Properties predicted by machine learning for materials that may not exist.

Compound & Space group & Method & Lowest plasmon [eV] \\
\hline
SnNi$_{2}$S$_{2}$ & P6$_{3}$/mmc & ML-r2SCAN+rVV10 & 19 \\
MnW$_{4}$Nb$_{5}$ & P4/mmm & ML-DFT (r2SCAN) & 15 \\
MnTbGe & Pnma & ML-DFT (r2SCAN) & 15 \\
Rh$_{3}$Zr$_{2}$Ba$_{2}$ & R-3m & ML-DFT (r2SCAN) & 10 \\
BiY$_{2}$O$_{2}$ & I4/mmm & ML-DFT (r2SCAN) & 2 \\
Fe$_{5}$Yb$_{7}$AsP$_{7}$ & P4/mmm & ML-DFT (r2SCAN) & 18 \\
Ga$_{2}$ZnLa$_{5}$ & Pbam & ML-DFT (r2SCAN) & 12 \\
Pb$_{3}$NiCa$_{5}$ & P6$_{3}$/mcm & ML-DFT (r2SCAN) & 11 \\
LaTi2GaSi & P4/nmm & ML-DFT (r2SCAN) & 14 \\
Sc2Rh & I4/mcm & ML-DFT (r2SCAN) & 11 \\
Ti6SeO3Y2 & C2/m & ML-DFT (r2SCAN) & 15 \\
Ba2Au3GaSi4 & P-4m2 & ML-DFT (r2SCAN) & 13 \\
NiRhPtZn & Imm2 & ML-DFT (r2SCAN) & 18 \\
Rh$_{4}$Pd$_{3}$Ir$_{8}$Mg$_{24}$ & Immm & ML-DFT (r2SCAN) & 14 \\
BiMg$_{2}$Ca & I-4m2 & ML-r2SCAN+rVV10 & 12 \\
Sn$_{12}$Ni$_{4}$Ca & Im-3 & ML-DFT (r2SCAN) & 14 \\
Mo4O3Se & Cmmm & ML-DFT (r2SCAN) & 17 \\
MgSiScP & Pmmm & ML-DFT (r2SCAN) & 17 \\
RuTi$_{2}$Zr & Immm & ML-DFT (r2SCAN) & 11 \\
RaIn5 & P6/mmm & ML-DFT (r2SCAN) & 10 \\
AgMg$_{3}$Sc$_{4}$ & P4/mmm & ML-DFT (r2SCAN) & 12 \\
Ga$_{4}$Ag$_{6}$La & P-6m2 & ML-DFT (r2SCAN) & 11 \\
Co$_{3}$NbB$_{2}$ & P6/mmm & ML-DFT (r2SCAN) & 18 \\
ZnLa$_{3}$Ba$_{4}$ & P4/mmm & ML-DFT (r2SCAN) & 8 \\